Surrogate-model predictions

Si at a N site beside Al on the Ga site in wurtzite GaN (P63mc) was studied in ML-estimated HSE06, where its binding energy (positive if they attract) (Al_Ga(0) + Si_N(-1) → Al_Ga–Si_N(-1)) equals -0.22 eV.
Within ML-estimated HSE06, As on the Si site paired with an extra, interstitial Fe atom in 4H-SiC (P63mc) is found to have an energy released by the reaction As_Si(+1) + Fe_i(+1) → As_Si–Fe_i(+2) of -0.56 eV.
B on Al's site next to Mg on Al's site in θ-Al2O3 (C2/m) was studied in ML-estimated HSE06, where its stabilization energy of the pair in B_Al(0) + Mg_Al(-1) → B_Al–Mg_Al(-1) equals 0.16 eV.
A complex of the O vacancy and an extra, interstitial Cr atom in monoclinic HfO2 was studied in ML-estimated HSE06, where its binding energy, neutral complex from neutral partners equals 1.4 eV.
Carbon substituting for oxygen paired with titanium at a germanium site in quartz-type GeO2 was studied in ML-estimated HSE06, where its pair binding energy (C_O(-2) + Ti_Ge(0) → C_O–Ti_Ge(-2)) equals 0.22 eV.
Ge in place of one Ga atom paired with W at a Ga site in monoclinic Ga2O3 was studied in ML-HSE06, where its fixed-charge binding energy for Ge_Ga(+1) + W_Ga(+2) → Ge_Ga–W_Ga(+3) equals -0.7 eV.